Estimated by a model fitted to DFT

* wurtzite AlN, Nb_Al-Si_Al pair: surrogate HSE06 (remark: shallow levels aren't counted) location of ε(+1/0) above the valence band edge 4.74 eV
* wurtzite GaN, Sc substituting for Ga with a single C interstitial as its nearest neighbour: estimated HSE06 (remark: shallow levels aren't counted) location of ε(+2/+1) above the valence band edge 1.13 eV
* HfZrO4 [Pc], substitutional Ge on the Zr site immediately neighbouring a single W atom replacing Hf, an ordered alloy: ML-estimated HSE06 (remark: shallow levels aren't counted) transition level for -4/-5 relative to the VBM 5.21 eV
* cubic Sc2O3 [Ia-3], single Mn interstitial with a single Zn atom replacing Sc as its nearest neighbour: ML-predicted HSE06 (remark: shallow levels aren't counted) transition level above valence band (+3/+2) 1.07 eV